These calculated values have been blurred a little, so none is exact.

Next is the (C(Ga) + Cd(Ga)) complex in wurtzite GaN, where approximate HSE puts the transition level ε(0/+1) measured down from the CBM at about 2.54 eV.
Modelling Cd in place of Ga or In at the interface of In0.25Ga0.75N on GaN(0001) (2.85×10¹⁴ per cm²) (remark: a nearly equal site gives another shift) with approximate r²SCAN, one finds that the segregation energy from bulk In0.25Ga0.75N is 0.09 eV.
Approximate r²SCAN | V(Zn)-mediated Al(Zn) diffusion in zinc blende ZnS (charge state -1) | energy at the top of the highest solute-atom jump | about 1.9 eV
We consider the Y5Si3/silicon(100) interface, with segregated Sn (remark: this method failed its lab check), for which the approximate r²SCAN with HSE06 band edges φ_Bp is about 0.42 eV.
What does approximate r²SCAN+rVV10 with HSE06 band edges give for the conduction band lineup (Cu2WS4 measured from GaS) of monolayer copper tungsten sulfide stacked on monolayer gallium(II) sulfide? about -0.14 eV.
Evaluating the GB segregation free energy for the Cu host with W solute at T = 400 K with approximate r²SCAN gives about -0.6 eV.
For the (Hf(Al) + V(Al)) complex in rhombohedral LaAlO3 (R-3c, no. 167), approximate HSE gives the complex binding energy for neutral pair from neutral constituents (positive if bound) as about 4.61 eV.
Method: approximate HSE; property: transition level ε(0/+2) measured down from the CBM; structure: O on N's site next to interstitial F in wurtzite GaN (P63mc) (remark: O_N–F_i(+2) can rearrange into a lower defect); value: 2.92 eV.
The approximate r²SCAN functional places the lowest energy found at a separation of 4.98 Å relative to the nearest-neighbor pair (charge state -1) for Ba on Hf's site next to F on O's site in monoclinic HfO2 (P21/c) at about 0.50 eV.
The approximate r²SCAN migration barrier along [0 0 1] for migration of the copper interstitial in polar orthorhombic HfO2 (charge state +1) is 1.59 eV.
For B on Si's site next to Ge on Si's site in α-quartz SiO2 (P3221), the complex binding energy for (B(Si)-Ge(Si))[-1] formed from B(Si)[-1] + Ge(Si)[0] (positive if bound) expected from approximate PBE0 is 0.0 eV.
For a system consisting of the SiGe (Ge content 68.75%)/SiGe (Ge content 56.25%) heterojunction, coherently strained to (001)-oriented Si0.4375Ge0.5625, the approximate HSE06 + spin-orbit coupling valence band lineup (Si0.3125Ge0.6875 measured from Si0.4375Ge0.5625) is about 0.1 eV.
For the (F(O) + Y(Hf)) complex in monoclinic hafnium zirconium oxide HfZrO4 (Pc, no. 7, an ordered alloy), the complex binding energy for (F(O)-Y(Hf))[0] formed from F(O)[+1] + Y(Hf)[-1] (positive if bound) at the approximate HSE level of theory is about 0.1 eV.
System: V(Al)-mediated B(Al) diffusion in wurtzite AlN (charge state -3); functional: approximate r²SCAN; three-dimensional diffusion barrier (upper limit): 2.64 eV.
